These calculated values have been blurred a little, so none is exact

According to approximate r²SCAN, iron diffusing interstitially in monoclinic hafnium oxide (q=0, unpaired electrons: 2) has a migration energy for two-dimensional diffusion in the (1 0 0) plane of 2.43 eV.